Surrogate-model predictions

ML-predicted HSE06 predicts that Si on C's site next to a vacancy of C in 4H-SiC (P63mc) has a complex binding energy (positive = bound) for neutral defects of 1.21 eV.
estimated HSE06 predicts that the Li–Cl complex (Li_i–Cl_O) in beta-gallia has a complex binding energy (positive = bound) for Cl_O^• + Li_i^• → (Cl_O-Li_i)^•• of -0.35 eV.
estimated HSE06 predicts that the Se–Ag complex (Se_P–Ag_In) in indium(III) phosphide has a complex binding energy (positive = bound) for Ag_In′ + Se_P^• → (Ag_In-Se_P)^× of 0.61 eV.
ML-HSE06 gives Re interstitial migration in zirconium oxide (P21/c, #14) (monoclinic, net charge 0) a migration barrier of 2.68 eV.
ML-estimated HSE06 predicts that the N–Ca complex (N_i–Ca_Al) in aluminium nitride has a complex binding energy (positive = bound) for Ca_Al′ + N_i^× → (Ca_Al-N_i)′ of 0.52 eV.
estimated HSE06 predicts that the Se–C complex (Se_O–C_O) in polar orthorhombic hafnium dioxide (Pca21, #29) has a complex binding energy (positive = bound) for neutral defects of 1.54 eV.
ML-estimated r²SCAN gives Te migration by the vacancy mechanism in Nb (Im-3m) (bcc, on Nb's site, paired with a vacancy of Nb) a migration barrier of 1.1 eV.
ML-estimated HSE06 predicts that the Ti–N complex (Ti_Sc–N_O) in C-type scandium(III) oxide (remark: shallow levels aren't counted) has a transition level (+5/+4) above E_v of 0.99 eV.
estimated HSE06 gives the F–Cu complex (F_i–Cu_i) in magnesia (remark: shallow levels aren't counted) a transition level (0/-2) above E_v of 6.21 eV.
estimated HSE06 predicts that the C–Zn complex (C_i–Zn_Ga) in gallium(III) antimonide has a complex binding energy (positive = bound) for neutral defects of 0.31 eV.
ML-estimated HSE06 gives vanadium in an interstitial position paired with a Cl atom occupying a Te lattice site in cadmium(II) telluride a complex binding energy (positive = bound) for Cl_Te^• + vanadium_i^× → (Cl_Te-vanadium_i)^• of 0.39 eV.
ML-predicted HSE06 gives the Mg–Cl complex (Mg_Al–Cl_O) in rhombohedral lanthanum aluminum oxide a complex binding energy (positive = bound) for Cl_O^• + Mg_Al^• → (Cl_O-Mg_Al)^•• of 0.61 eV.
ML-HSE06 gives the H–Ti complex (H_i–Ti_W) in 2H-tungsten(IV) selenide (P63/mmc, #194) a complex binding energy (positive = bound) for E_F at midgap of 1.05 eV.
estimated HSE06 gives the F–C complex (F_Si–C_Si) in elemental silicon (remark: shallow levels aren't counted) an acceptor level (0/-1) below E_c of 0.19 eV.
ML-HSE06 predicts that the Co–Sn complex (Co_i–Sn_B) in h-boron nitride (P63/mmc, #194) has a complex binding energy (positive = bound) for Sn_B′ + Co_i′ → (Sn_B-Co_i)′′ of 1.16 eV.
estimated HSE06 predicts that the Y–Ga complex (Y_In–Ga_O) in indium gallium zinc oxide (P2/m, #10) (atomically ordered alloy) (remark: shallow levels aren't counted) has an acceptor level (0/-1) above E_v of 2.63 eV.
ML-HSE06 gives the Sn–As complex (Sn_Ga–As_Ga) in gallium(III) arsenide a complex binding energy (positive = bound) for As_Ga^• + Sn_Ga^• → (As_Ga-Sn_Ga)^•• of -0.25 eV.
ML-estimated HSE06 gives Ti on Ga's site next to interstitial Fe in wurtzite GaN (P63mc) (remark: shallow levels aren't counted) a double donor level (+2/+1) above E_v of 1.88 eV.
ML-predicted HSE06 predicts that Nb on Al's site next to S on O's site in α-Al2O3 (R-3c) has a complex binding energy (positive = bound) for Nb_Al′′ + S_O^× → (Nb_Al-S_O)′′ of 0.86 eV.
estimated r²SCAN gives Br interstitial migration in yttrium trifluoride (Pnma, #62) (orthorhombic, triply positive) a migration barrier of 1.57 eV.
estimated HSE06 predicts that the F–In complex (F_i–In_Si) in zinc-blende SiGe (atomically ordered alloy) (remark: shallow levels aren't counted) has a transition level (0/-2) above E_v of 0.69 eV.
ML-estimated HSE06 gives the Cl–Na complex (Cl_i–Na_Ge) in quartz-type germanium oxide a complex binding energy (positive = bound) for Na_Ge′ + Cl_i^• → (Na_Ge-Cl_i)^× of 2.51 eV.
estimated HSE06 gives the Sc–Al complex (Sc_Sn–Al_Sn) in rutile stannic oxide (P42/mnm, #136) (remark: shallow levels aren't counted) an acceptor level (0/-1) above E_v of 1.09 eV.
ML-r²SCAN gives V_Ni-mediated B_Ni diffusion in nickel a migration barrier of 1.16 eV.
ML-estimated HSE06 predicts that Hf on Zn's site next to Sc on Zn's site in zinc-blende ZnS (F-43m) has a complex binding energy (positive = bound) for Hf_Zn^× + Sc_Zn^• → (Hf_Zn-Sc_Zn)^• of 0.38 eV.
ML-predicted HSE06 gives the Ba–Ag complex (Ba_Zr–Ag_Zr) in hafnium zirconate (Pc, #7) (atomically ordered alloy) (remark: shallow levels aren't counted) an acceptor level (0/-1) above E_v of 0.89 eV.
ML-estimated HSE06 predicts that the Y–Ta complex (Y_Ti–Ta_Sr) in tetragonal strontium titanium oxide (I4/mcm, #140) has a complex binding energy (positive = bound) for Ta_Sr^•• + Y_Ti′ → (Ta_Sr-Y_Ti)^• of 0.17 eV.
ML-HSE06 gives the Zr–B complex (Zr_La–B_La) in hexagonal lanthanum(III) oxide a complex binding energy (positive = bound) for neutral defects of 0.49 eV.
estimated r²SCAN predicts that Ge interstitial migration in zinc telluride (singly positive) has a migration barrier of 0.65 eV.
ML-r²SCAN gives F migration by the vacancy mechanism in Co (P63/mmc) (hcp, on Co's site, paired with a vacancy of Co) a migration barrier of 0.73 eV.
surrogate r²SCAN gives W interstitial migration in molybdenum(IV) sulfide (P63/mmc, #194) (bulk 2H, doubly positive) a migration barrier of 1.47 eV.
ML-predicted r²SCAN predicts that O migration by the interstitial mechanism in C (Fd-3m) (diamond-cubic, charge -2) has a migration barrier of 2.37 eV.